Machine-learning estimates, not calculations

Formula  Space group  System  Theory  Remark  Result
baddeleyite-type HfO2  -  As atom occupying an O site next to a Cu_i interstitial  estimated HSE06  -  neutral binding energy 3.66 eV
BeO  -  vacancy-mediated S_O (V_O partner) [0], wurtzite  surrogate HSE06  -  hopping barrier for long-range diffusion 5.26 eV
B4 ZnO  -  P on O's site next to interstitial Ni  ML-predicted HSE06  -  complex binding energy, P_O(+1) + Ni_i(+1) → P_O–Ni_i(+2) 0.62 eV
wurtzite AlN  -  substitutional Te on the N site with one N atom in an interstitial position as its nearest neighbour  ML-predicted HSE06  -  charge-neutral pair binding energy 3.83 eV
bixbyite In2O3  -  Ni substituting for In with an extra H atom between lattice sites as its nearest neighbour  ML-predicted HSE06  -  energy lowering upon pairing, Ni_In(0) + H_i(+1) → Ni_In–H_i(+1) 0.4 eV
rutile GeO2  -  first-neighbour pair formed by substitutional Si on the Ge site and the Na_Ge substitutional defect  surrogate HSE06  shallow levels aren't counted  -1/-2 level below the conduction band minimum 2.27 eV
HfZrO4  Pc  complex of a La_Hf substitution and a Co_i interstitial, an ordered alloy  ML-HSE06  -  equilibrium binding energy at the host's own trapped hole's level 0.22 eV
β-Ga2O3  -  complex of a C atom occupying an O site and La replacing a Ga atom  ML-predicted HSE06  shallow levels aren't counted  thermodynamic +4/+3 level above the valence band 2.05 eV
monoclinic ZrO2  P21/c  one C atom in place of a host O atom and one Co atom in an interstitial position on neighbouring sites  ML-HSE06  -  energy lowering upon pairing, C_O(-2) + Co_i(-1) → C_O–Co_i(-3) 0.33 eV
h-BN  No. 194  vanadium at an interstitial site complexed with a substitutional Hf impurity at the B site  surrogate HSE06  -  complex binding energy (n-type limit, EF = Ec, positive = bound) 1.59 eV
zinc-blende AlAs  -  Ti on the Al site next to a Be_i interstitial  ML-predicted HSE06  -  pair binding energy (Ti_Al(0) + Be_i(0) → Ti_Al–Be_i(0)) 0.47 eV
silicon  -  Ca_Si-S_Si complex  ML-HSE06  -  binding energy of the neutral pair 2.97 eV
zinc-blende ZnTe  -  Cl_Te-Hf_Zn complex  estimated HSE06  shallow levels aren't counted  ε(+3/+1) − E_V 0.84 eV
SiC  P63mc  Ti_C–V_C complex with charge -2, 4H  ML-estimated r2SCAN  -  kinetic barrier to long-range diffusion 4.38 eV
germanium  -  Ti_i^+4  surrogate r2SCAN  -  diffusion barrier 1.16 eV
orthorhombic Si2N2O  -  Li on the Si site next to an extra, interstitial C atom  estimated HSE06  -  energy gain upon Li_Si(0) + C_i(+2) → Li_Si–C_i(+2) 3.2 eV
hafnon, HfSiO4  -  first-neighbour pair formed by Ni substituting for Si and the Mg_Hf substitutional defect  ML-HSE06  -  energy gain upon Mg_Hf(-2) + Ni_Si(0) → Mg_Hf–Ni_Si(-2) 0.48 eV
zinc-blende GaAs  -  first-neighbour pair formed by a single Al atom replacing Ga and Zn on the Ga sublattice  surrogate HSE06  -  energy released by the reaction Al_Ga(0) + Zn_Ga(-1) → Al_Ga–Zn_Ga(-1) 0 eV
SiGe, ordered as zinc blende (the real alloy is random)  -  nearest-neighbor pair of interstitial H and interstitial C  ML-estimated HSE06  shallow levels aren't counted  0/-1 thermodynamic level (from VBM) 0.55 eV
wurtzite GaN  P63mc  substitutional Y on the Ga site with the V_N defect as its nearest neighbour  ML-HSE06  -  binding energy (positive if they attract) (between neutral defects) 0.85 eV
rutile TiO2  -  Sc at a site normally held by Ti with a single C atom replacing O as its nearest neighbour  ML-predicted HSE06  -  binding energy of the -2 complex -0.23 eV
periclase (MgO)  -  Y on Mg's site next to a vacancy of O  ML-predicted HSE06  shallow levels aren't counted  transition level above valence band (+2/+1) 3.1 eV
C  Fd-3m  diffusing Zn interstitials [+2], diamond-cubic  estimated r2SCAN  -  diffusion barrier 1.24 eV
InGaZnO4  P2/m  substitutional As on the Zn site in the first coordination shell of Sn occupying one Ga site, an ordered alloy  ML-HSE06  shallow levels aren't counted  +4/+3 level, VBM-referenced 1.36 eV